Estimates, from a fitted model

# ML-estimated band-gap energy [eV]; ML-estimated thermal conductivity λ [W/m·K]; ML-estimated volume per atom [Å³]; ML-estimated rigidity [GPa]
InS2: 1.97 2.4 22.3 23
Sr3BAsSe3: 2.03 1.5 27.8 23
TlHgInSe3: 1.51 0.38 28.3 12
La0.9Ti1.1O2.28N0.66: 1.68 3.1 12.42 90
GdHO2: 5.68 2.9 11.40 47
rhombohedral CsGdO2 (R-3m, rhombohedral): 4.39 2.2 19.31 40
Sr2YGaSe5: 2.35 0.8 26.8 24
K2AgP0.99As0.01: 1.44 1.3 28.3 11
Pb0.81Ge0.19Se: 0.29 0.8 27.9 23
Sr2V3S0.2Se4.8O18: 2.44 1.4 14.10 29
TaH6SeN3: 2.79 2.3 11.40 12
Ca2V6ZnWO21: 2.50 2.2 13.75 31
Bi1.99Ca0.01Se3: 0.32 1.2 28.4 19
TbFe2.82Cr0.18B4O12: 2.49 5.8 9.93 63
InI2.99Au0.01: 2.26 0.64 39.6 7.2
Rb2PO4Br: 4.96 0.9 20.1 12